Values estimated by a neural network for possibly hypothetical materials (not simulated directly).

1. Ga1 Sc2 Te1 in C2/m: ML-r2SCAN meta-GGA interband ε2 (2 eV) 11.9
2. Ga5 Ge3 Pd4 Pt8 in I4mm: ML-r2SCAN meta-GGA unscreened plasma energy of free electrons 3.54 eV
3. Ti2Fe4SnSb in Pmm2: ML-r2SCAN meta-GGA elastic constant (C13) 74 GPa
4. La2CuTiO6 in C2/m: ML-r2SCAN meta-GGA mean sound speed 3.30 km/s
5. tetragonal CuAu(101) on an orthorhombic Sb2Se3(100) substrate: ML-r²SCAN+rVV10 with HSE06 band edges (remark: this method failed a lab check) hole barrier 0.98 eV
6. Al1 Cs4 Fe1 H9 in P4/mbm: ML-r²SCAN shifted to the HSE06 gap + spin-orbit coupling onset of direct absorption at 10 per μm 4.93 eV
7. In0.5625Al0.4375As/In0.5625Al0.4375As0.75Sb0.25 on GaSb(110): ML-HSE06 + spin-orbit coupling estimated second layer's gap 0.74 eV
8. Y3SnS2 in P-3m1: ML-r2SCAN meta-GGA colour CIELAB (L*) 72.4
9. Ag1 Ge1 In1 Se4 in I-4: ML-r²SCAN+rVV10 and r²SCAN electron Frohlich coupling 0.39
10. Yb3Si5/ZnO(10-10) Schottky contact: ML-r²SCAN with HSE06 band edges (remark: this method failed a lab check) hole barrier 2.74 eV
11. C4 Hf1 Ti3 in C2/m: ML-r2SCAN meta-GGA lowest plasma frequency 3.53 eV
12. Sc2AsP in P63/mmc: ML-r2SCAN meta-GGA mean sound speed 4.39 km/s
13. NaCl-type TbAs, (100)-oriented surface: ML-r²SCAN+rVV10 tensile surface stress averaged over directions 1.35 N/m
14. Ag1 In1 Pd1 Pt1 in Pmmm: ML-r2SCAN meta-GGA absorption of a small sphere in water (400 to 700 nm) 19.4 μm²/μm³
15. Ga1 S6 Y3 in P2/m: ML-r²SCAN shifted to the HSE06 gap refractive index at long wavelengths 2.40
16. Lu1 O8 Rb3 V2 in P-3m1: ML-r2SCAN meta-GGA hole mass (in the ab plane) 5.2 m_e